Surrogate-model predictions

crystal	space group	system	functional	result
monoclinic ZrO2	P21/c	Hf on Zr's site next to interstitial N	surrogate HSE06 hybrid DFT	binding energy Eb (neutral defects, positive if bound) -0.01 eV
α-quartz SiO2	P3221	F on O's site next to S on O's site	ML-HSE06 hybrid DFT	binding energy Eb (F_{O}^{+1} + S_{O}^{+1} → (F_{O}–S_{O})^{+2}, positive if bound) -0.47 eV
zinc-blende GaAs	F-43m	Zn on Ga's site next to interstitial F	estimated HSE06 hybrid DFT	binding energy Eb (Zn_{Ga}^{-1} + F_{i}^{+1} → (Zn_{Ga}–F_{i})^{0}, positive if bound) 0.43 eV
α-Al2O3	No. 167	defect pair of tin substituting for aluminum and yttrium substituting for aluminum	ML-estimated HSE06 hybrid DFT	binding energy Eb (Sn_{Al}^{+1} + Y_{Al}^{0} → (Sn_{Al}–Y_{Al})^{+1}, positive if bound) 0.12 eV